glassy boron hafnium barium silicon oxide (B₀.₇₈Hf₀.₀₉Ba₀.₀₇Si₀.₀₆O₁.₅₄); ML-r²SCAN+rVV10 (remark: a learned potential made the glass); ΔE_form -2.76 eV atom⁻¹
PbP₂O₆ (space group C2/m, #12); ML-r²SCAN and r²SCAN+rVV10; ε_s 13.5
amorphous HfSiO₄ with a TiN overlayer, with 4.5 interfacial O atoms per nm²; ML-DFT (r2SCAN) (remark: a learned potential made the glass; this method failed a lab check); effective gate work function φ_m,eff 5.20 eV
glassy hafnium aluminum oxide (Hf₀.₉₇Al₀.₀₃O₁.₉₈₅); ML-r²SCAN with HSE06's shift (remark: a learned potential made the glass; this method failed a lab check); predicted Tauc band gap 5.47 eV
TiPt₄Al₃ (space group R3m, #160); ML-DFT (r2SCAN); predicted band-gap energy 0.00 eV
Al0.8125Ga0.1875As0.25Sb0.75/In0.1875Al0.8125As0.375Sb0.625 on ZnTe(001); ML-HSE06+SOC (remark: this method failed a lab check); electron barrier from the first layer into the second layer 0.00 eV
V₂NiRh₅ (space group I4/mmm, #139); ML-DFT (r2SCAN); shear modulus of elasticity 151 GPa
Pt₃Au (space group Fm3̄m, #225), interstitial platinum diffusion, path: the easiest; ML-r²SCAN on a learned potential's paths; migration energy 0.61 eV
monolayer SnO on Hf(0001); ML-r²SCAN+rVV10; unrelaxed work of adhesion 1.58 J/m²
CdNi3Se4 (space group P-43m); ML-DFT (r2SCAN); ε_s 12.2
Ag2CdO2 (space group P43212); ML-DFT (r2SCAN); directionally averaged lattice thermal conductivity κ_l at room temperature for a monoisotopic composition (Peierls–Boltzmann equation, r2SCAN) 2.44 W/m-K
Ga₂(HPO₃)F₂ (space group Pnma, #62); ML-r²SCAN+U and HSE06; high-frequency dielectric constant ε_∞ 2.81
Ti₄Mo₃Fe (space group R3̄m, #166); ML-DFT (r2SCAN); formation energy per atom -0.07 eV atom⁻¹
Bi₂MgO₆(110) with a Hf₃AlN(001) overlayer; ML-r²SCAN+rVV10 with HSE06 band edges (remark: this method failed a lab check); n-type Schottky barrier -0.98 eV
Ag(001) on Ta2B(101) (CuAl2 structure); ML-r²SCAN+rVV10 (remark: this method failed a lab check); work of separation 2.90 J/m²
β-Al₀.₂₅In₀.₂₅Ga₁.₅O₃/β-Ga₀.₇₅Al₁.₂₅O₃ heterostructure, pseudomorphic on β-In₀.₂₅Ga₁.₇₅O₃(010); an ML model of a dielectric-dependent hybrid+SOC (remark: this method failed a lab check); hole barrier from the first layer into the second layer 0.07 eV
Sr2BN2F (space group Pnma), (101) surface, from the bulk band edges; ML-hybrid DFT (HSE06); VBM depth below vacuum 3.46 eV
AlAs0.4375Sb0.5625/Zn0.375Mg0.625Te on InAs0.6875P0.3125(001); ML-HSE06+SOC (remark: this method failed a lab check); hole barrier from the first layer into the second layer 0.54 eV
Zn₂MnCl₆ (space group C2/c, #15); ML-hybrid DFT (HSE06); predicted band-gap energy 4.96 eV
Ba₁₉In₈N₇ (space group Fm3̄m, #225); ML-DFT (r2SCAN) (remark: without LO-TO splitting); highest optical phonon frequency at Γ 397 1/cm
bilayer AgTe2Br; ML-r²SCAN+rVV10 (remark: this method failed a lab check); work of separation 0.343 J/m²
CuPd(110)/YOF(0001) (rhombohedral oxyfluoride structure) stack; ML-r²SCAN+rVV10 with HSE06 band edges; n-type Schottky barrier 3.54 eV
Na₂Co₂SiGe₂O₁₀ (space group C2/m, #12); ML-r²SCAN0; ε_s 8.2
(001) Ra₁₄Os₃Fe₁₅ surface (space group P1, #1); ML-DFT (r2SCAN); adsorption energy E_ads of H at the r2SCAN level -0.61 eV